Task: estimate the ML-r2SCAN result for a neutral oxygen monovacancy (VO) in La2Sr2O5 (Pbam) (oxygen chemical potential at its upper limit).
Answer: defect formation energy 6.45 eV

Q: What does ML-r2SCAN+rVV10 give for a neutral carbon monovacancy (VC) in C18H10Cl2N2 (P21/c) (carbon chemical potential at its upper limit)?
A: The defect formation energy is 0.14 eV.

Task: estimate the ML-r2SCAN result for a neutral silver monovacancy (VAg) in AgMgF5 (C2/c) (silver chemical potential at its upper limit).
Answer: defect formation energy 6.12 eV

Task: estimate the ML-r2SCAN result for a neutral nitrogen monovacancy (VN) in Ce2Zr3N4 (P-3m1) (nitrogen chemical potential at its upper limit).
Answer: defect formation energy 4.16 eV

Q: What does ML-r2SCAN give for a neutral oxygen monovacancy (VO) in CaLu2O4 (Pnma) (oxygen chemical potential at its upper limit)?
A: The defect formation energy is 7.05 eV.

Task: estimate the ML-r2SCAN result for a neutral germanium monovacancy (VGe) in GeGa3 (Pmmn) (germanium chemical potential at its upper limit).
Answer: defect formation energy 0.96 eV

Task: estimate the ML-r2SCAN result for a neutral P vacancy in LiPS2 (P-3m1) (P-rich).
Answer: defect formation energy 1.41 eV

Task: estimate the ML-r2SCAN+rVV10 result for a neutral thallium monovacancy (VTl) in Tl2Cd7Te10 (C2) (thallium chemical potential at its upper limit).
Answer: defect formation energy 1.97 eV

Q: What does ML-r2SCAN give for a neutral sulfur monovacancy (VS) in K5Li3BaPbNi2As4S4 (P-1) (sulfur chemical potential at its upper limit)?
A: The defect formation energy is 4.25 eV.

Task: estimate the ML-r2SCAN+rVV10 result for a neutral tellurium monovacancy (VTe) in K2TlSbTe3 (P213) (tellurium chemical potential at its upper limit).
Answer: defect formation energy 1.56 eV

Task: estimate the ML-r2SCAN result for a neutral strontium monovacancy (VSr) in SrPoO3 (Pnma) (strontium chemical potential at its upper limit).
Answer: defect formation energy 8.52 eV

Task: estimate the ML-r2SCAN result for a neutral ruthenium monovacancy (VRu) in La2RuAgN (P4/mmm) (ruthenium chemical potential at its upper limit).
Answer: defect formation energy 1.83 eV